According to ML-r2SCAN with HSE06 band edges, Cu in an interstitial position (Cuᵢ) in hexagonal Ca₃Ir(CN)₃ (P6₃/m, no. 176) (at the allowed chemical potentials that minimize its formation energy) (remark: further charges may be stable) has a formation energy with the Fermi level at midgap of 1.75 eV.

At the ML-r2SCAN+U level, rhombohedral La₂YFeO₆ (R3̄, no. 148) shows a rigidity modulus of 61 GPa.

At the ML-DFT (r2SCAN) level, hexagonal CaRh₃Ga₂ (P6/mmm, no. 191) shows a ρ(300 K) of 16.6 micro-ohm cm.

According to ML-r2SCAN+rVV10, lead (111) on a C-terminated molybdenum monocarbide (0001) substrate (remark: this method failed a lab check) has a work of separation W_sep of 2.30 J/m².

According to ML-DFT (r2SCAN), Sc3Fe2Co (P-3m1) has an E_f of -0.04 eV/atom.

According to ML-r2SCAN+rVV10, amorphous C74Al15Lu11 oxide (remark: a learned potential made the glass) has a ΔEf of -2.54 eV/atom.

According to ML-r2SCAN+rVV10, amorphous Sn₂₃.₅Mg₇Ga₆.₂O₆₃.₃ (remark: a learned potential made the glass) has a modulus of elasticity of 130 GPa.

According to ML-r2SCAN+rVV10, two-layer InCl (remark: this method failed a lab check) has an ideal work of separation of 0.341 J/m².